compound	method	remark	hole barrier from the first layer into the second [eV]
AlAs/Zn0.1875Mg0.8125S0.9375Te0.0625 on In0.5Al0.5As(001)	ML-HSE06 + SOC	this method failed a lab check	1.24
Cd0.1875Mg0.8125S/ZnS on InP(001)	ML-HSE06 + SOC	this method failed a lab check	-0.95
In0.25Ga0.75As0.75Sb0.25–GaAs heterointerface, coherently strained to (001)-oriented In0.125Ga0.875As	ML-HSE06 + SOC	this method failed a lab check	0.41
Si–Si0.0625Ge0.84375Sn0.09375 heterointerface, coherently strained to (001)-oriented Si0.0625Ge0.9375	ML-HSE06 + SOC	this method failed a lab check	-0.70
ZnMgSe (Zn content 6.25%)–InAlAs (In content 6.25%) heterointerface, coherently strained to (001)-oriented Si0.9375Ge0.0625	ML-HSE06 + SOC	this method failed a lab check	-1.37
In0.125Ga0.875As0.1875Sb0.8125/In0.25Ga0.75Sb on GaSb(001)	ML-HSE06 + SOC	this method failed a lab check	-0.13
ZnCdS (Zn content 37.5%)–GaAs heterointerface, coherently strained to (110)-oriented ZnS	ML-HSE06 + SOC	this method failed a lab check	-1.60
Ge–In0.0625Al0.6875Ga0.25As0.0625P0.75Sb0.1875 heterointerface, coherently strained to (110)-oriented In0.25Ga0.75As	ML-HSE06 + SOC	this method failed a lab check	0.96